Neural-network predictions for materials that may not exist (not first-principles results)

* tetragonal radium thulium oxide Ra3Tm2O6 (I4/mmm): ML-r2SCAN modulus of elasticity in shear 41.5 GPa
* monoclinic Cu2CdGeSe3S (Cm), N at the S position: ML-r²SCAN with HSE06 band edges (remark: further charges may be stable) (0/-) thermodynamic transition level above the valence band edge 0.07 eV
* orthorhombic magnesium beryllium antimonide MgBeSb4 (F222): ML-HSE06 estimated electronic band gap 0.91 eV
* tetragonal Al2Ni3Ir2Pt3 intermetallic (I4/mcm), neutral vacant Ni site, Ni-rich: ML-r2SCAN E_f 1.26 eV
* cubic MgAu6Pt intermetallic (Fm-3m): ML-r2SCAN bulk elastic modulus 153 GPa
* TaNiRuPd (Pmmm), (010) surface: ML-r2SCAN workfunction 4.43 eV
* orthorhombic chromium molybdenum oxide CrMoO6 (Fdd2): ML-r2SCAN (remark: without LO-TO splitting) top zone-centre optical mode 1098 cm⁻¹
* orthorhombic palladium selenide Pd2Se5 (Pcca): ML-optB86b-vdW estimated electronic band gap 0.00 eV